Approximate values from a learned model for materials that may not exist (not first-principles results)

With ML-r²SCAN+rVV10, we obtain for NaCl(100) grown on Ca3BN3(100) a shortest interatomic distance across the interface of 2.4 Å.

With ML-r²SCAN+rVV10, we obtain for Bi2S3(100) grown on Bi2MoO6(100) a shortest interatomic distance across the interface of 2.4 Å.